Properties predicted by machine learning for known or invented materials

Sr₃CeGa₄Co₁₆(111̄) surface in C2/c by ML-r²SCAN → surface formation energy 1.27 J m-2
Mg₂InB₂ in R3̄m by ML-r²SCAN → shear elastic modulus 47.7 GPa
a-Al₂O₃ with a crystalline MoTaN₂ metal gate, interfacial oxygen 7 nm⁻² by ML-r²SCAN (remark: a learned potential made the glass) → unrelaxed work of adhesion 3.49 J m-2
amorphous Co₀.₈Nb₀.₁₄Ni₀.₀₆ by ML-r²SCAN (remark: a learned potential made the glass; the modulus is about 15% above a fully relaxed glass's) → Young's modulus E 158 GPa
monolayer MoSi₂N₄ contacted by niobium disulfide by ML-r²SCAN+rVV10 with HSE06 band edges (remark: this method failed a lab check) → barrier height ΦBn 2.00 eV
Bi₃OCl₇ in P3m1 by ML-r²SCAN+rVV10 → electron effective mass m* 0.70 m_0
Gd₃Ta₄BiO₁₆ in I4₁/a by ML-r²SCAN → high-frequency dielectric constant 4.85
Os4AlSi3 in Im-3m by ML-r²SCAN → ħω_p 6.52 eV
ThSn₃O₈ in P2/c by ML-HSE06 → predicted Eg 3.97 eV
Ni₃ZnGa₃(0001) surface in R3̄m by ML-r²SCAN → surface formation energy 1.33 J m-2
NaAgAu₂Ti₂O₆ in C2/m, calculated at 300 K by ML-r²SCAN → isotopically pure lattice thermal conductivity 6.5 W/(m·K)
Ca₂HfTi₉SiAs₂(101̄2) surface in P3̄c1 by ML-r²SCAN → work function φ 3.24 eV
Lu3Ir3Al in Cmcm, (190) surface by ML-r²SCAN → surface formation energy 1.62 J m-2
K₆BrF₇ in R3 by ML-r²SCAN → predicted Eg 3.88 eV
Zn13Cu4AgPd2Au4 in Cmmm by ML-r²SCAN → enthalpy of formation -0.20 eV atom⁻¹
BiP₃O₉ in P2₁/m by ML-r²SCAN+rVV10 → enthalpy of formation -2.21 eV atom⁻¹